ML-r2SCAN+rVV10 with HSE06 band edges gives BeO(10-10) grown on Ba2CaWO6(112) a band offset VBM(BeO) − VBM(Ba2CaWO6) of -0.35 eV.
ML-r2SCAN+rVV10 gives ScF3(110)/BaSnO3(110) (remark: this method failed a lab check) a work of interfacial separation of 2.24 J m⁻².
ML-DFT (r2SCAN) predicts that the (10-2) surface of yttrium tantalum oxide YTaO4 (P21/c, no. 14) has a surface energy per unit area of 1.07 J m⁻².
ML-r2SCAN+rVV10 gives Co2MnSi(110)/GaAs(110) (remark: this method failed a lab check) a work of interfacial separation of 2.23 J m⁻².
ML-r2SCAN+D4 gives the (100) surface of strontium copper sulfide SrCu2S2 (Pnma, no. 62) an ionization energy of 3.29 eV.
ML-r2SCAN+rVV10 predicts that AgMg(110) bonded to TiB(101) (FeB type) (remark: this method failed a lab check) has a work of separation (WoS) of 2.43 J m⁻².
ML-RPBE predicts that the (001) surface of manganese germanide Mn2Ge (Fmmm, no. 69) has a ΔE_ads(CO) at the RPBE level of -1.29 eV.
ML-DFT (r2SCAN) gives SrBeBi2 (P4/nmm) a compression modulus of 40.9 GPa.
ML-HSE06 with spin–orbit coupling gives AlAs0.8125Sb0.1875/GaAs on AlAs(001) (remark: this method failed a lab check) a band offset VBM(AlAs0.8125Sb0.1875) − VBM(GaAs) of -0.21 eV.
ML-DFT (r2SCAN) gives the (01-12) surface of HfP4Si2 (R3m, no. 160) a surface energy per unit area of 0.66 J m⁻².
ML-DFT (r2SCAN) predicts that BaKO20Rb5Si8 (Pm, no. 6) has an isotope-pure κph at T = 300 K, averaged over directions (BTE, r2SCAN) of 0.76 W m⁻¹ K⁻¹.
ML-r2SCAN+U predicts that a neutral O-site vacancy (VO) in manganese technetium oxide MnTcO4 (P2/c, no. 13) (μ_O at the O-rich limit) has an E_form of 3.34 eV.
ML-DFT (r2SCAN) predicts that GeO6Sn2 (P21212, no. 18) (calculated at 300 K) has a lattice thermal conductivity without isotope scattering of 15.5 W m⁻¹ K⁻¹.
ML-hybrid DFT (HSE06) predicts that Cs8K4N10Np3O5 (C2/c, no. 15) has a predicted energy band gap of 1.00 eV.
ML-DFT (r2SCAN) gives LiCl·H2O (Cmcm) (remark: without LO-TO splitting) a highest optical phonon frequency at Γ of 3546 1/cm.
ML-DFT-PBEsol predicts that N2Sc3Si (P63/mmc, no. 194) has a predicted energy band gap of 0.00 eV.